cubic SrF2(111)/cubic SnTe(100) was studied in ML-r²SCAN+rVV10 with HSE06 band edges, where its VBO (film relative to the substrate) equals -5.7 eV.
Within ML-r2SCAN meta-GGA, Zr2Pt9Zn (space group P4/mmm) is found to have an unscreened plasma frequency of 3.6 eV.
Within ML-r2SCAN meta-GGA, the (1 0 0) surface of Hf2VO2N (space group Amm2) is found to have a surface energy σ of 1.8 J/m^2.
Ni2Cu5Ge4Sb4 (space group P-3m1) was studied in ML-r2SCAN meta-GGA, where its predicted bandgap energy equals 0.0 eV.
Within ML-r2SCAN meta-GGA, MgAlCrS4 (space group Imma) is found to have a compression modulus of 87 GPa.
In2Ga4Fe6Ge7 (space group R-3m) was studied in ML-r2SCAN meta-GGA (remark: without LO-TO splitting), where its highest-frequency Γ mode without LO–TO splitting equals 292 cm-1.
Ca(HSO3)2·H2O (space group P-1) was studied in ML-r2SCAN meta-GGA, where its me* equals 2.8 mₑ.
MnPtAu2O4 (space group P2/m) was studied in ML-r2SCAN meta-GGA, where its shear modulus of elasticity equals 44 GPa.
The (0 0 1) surface of Ba4Sb2S (space group I-42d) was studied in ML-r2SCAN meta-GGA, where its surface energy σ equals 0.5 J/m^2.
An Al interstitial (Al_i) in LaAl3Sb4 (space group P-43m) was studied in ML-HSE06 hybrid DFT (remark: further charges may be stable), where its transition level ε(+1/0) measured from the VBM equals 0.9 eV.
Within ML-r²SCAN, quasi-harmonic to first order, Ba2Ge3O8 (space group C2/m) is found to have an αV/3 at room temperature (r2SCAN) of 10 10⁻⁶/K.
Within ML-r²SCAN on a learned potential's paths, Vac_S migration in Rh3Si2S2 (space group R-3m) (path: the easiest) is found to have a migration barrier of 1.9 eV.
La at the Sr position (La_Sr) in SrThV4Se4N4 (space group Amm2) was studied in ML-HSE06 hybrid DFT (remark: further charges may be stable), where its transition level ε(+1/0) measured from the VBM equals 0.9 eV.
The (1 0 -1) surface of NaCeSiS4 (space group P2_1/m) was studied in ML-RPBE, where its Ead of H using RPBE equals 0.8 eV.
N on O's site in Al2Sn(BO3)2F2 (space group I41/amd) was studied in ML-r²SCAN with HSE06 band edges (remark: further charges may be stable), where its transition level ε(0/-1) measured from the VBM equals 2.1 eV.
Within ML-r²SCAN+rVV10, the Sc(0001)/1L-MoSe2 junction is found to have a Wad (unrelaxed) of 2.2 J/m^2.